Machine-learning estimates, not calculations

| Compound | Method | Work of separation [J/m²] |
|---|---|---|
| TaB2 (10-12) [P6/mmm] deposited on Ta3B2 (100) [P4/mbm] | estimated r2SCAN+rVV10 | 4.71 |
| Im-3m Li(111) on Fm-3m Th(100) | estimated r2SCAN+rVV10 | 1.23 |